Estimated by a model fitted to DFT

Crystal, Symmetry, System, Functional, Remark, Result
monoclinic HfO2, -, 1NN complex of the Na_i defect with the Li interstitial, ML-estimated HSE06, -, neutral complex dissociation energy 0.74 eV
4H-SiC, -, complex of a B_C substitution and antimony on the carbon site, estimated HSE06, shallow levels aren't counted, transition level above valence band (+2/+1) 0.37 eV
ZrO2, P42/nmc, "interstitial Bi atoms in the +5 charge state, tetragonal", ML-estimated r2SCAN, -, rate-limiting migration barrier 2.72 eV
HfZrO4, Pc, "In on Zr's site next to Sr on Hf's site, an ordered alloy", ML-predicted HSE06, shallow levels aren't counted, transition level above valence band (0/-1) 0.86 eV
wurtzite GaN, P63mc, vacancy left by a missing N atom and a single Hf atom replacing Ga on neighbouring sites, estimated HSE06, -, pair binding energy for a Fermi level at the valence band's top -1.43 eV